Estimates, from a fitted model

For each compound: ML-estimated Debye temperature [K]; ML-estimated volume per atom V₀ [Å³]; ML-estimated bulk modulus [GPa]
GdPt₀.₉Zn₁.₁ intermetallic | 202 19.82 101
SrSi₃Rh | 360 18.06 97
ScRh2.4Pt0.6 | 357 14.94 207
Mo₄Ga₁₉.₁₇S₁.₈₃ (molybdenum gallium sulfide) | 292 18.06 88
Mn₄Ir₂O (manganese iridium oxide) | 343 13.09 160
K₀.₃Rb₀.₇I (potassium rubidium iodide) | 112 47.9 11.5
Cs₀.₇₅Rb₀.₂₅Cl (cesium rubidium chloride) | 170 35.2 18.0
SmAgAu₄ intermetallic | 185 19.19 120
BaGa₃Pt intermetallic | 241 21.5 73
Mg₃Ca₂Ge₂Sb₂P₄ | 321 23.6 53
Pt₅GeSb₂ | 198 17.29 169
Zr4Ge2N | 387 17.19 154
RbMgSn intermetallic | 186 35.1 21.7
Ba₀.₉₂Ni₄Sb₈Sn₄ | 263 23.6 80
ErNiGe (erbium nickel germanide) | 311 17.21 115
LuAs2Rh | 276 18.14 122